Compound	Symmetry	Method	Hole mass [m_e]
CuYCaSe3	P21/m, #11	ML-r2SCAN+rVV10	1.03
Pb2RbF5	Immm, #71	ML-r2SCAN	3.07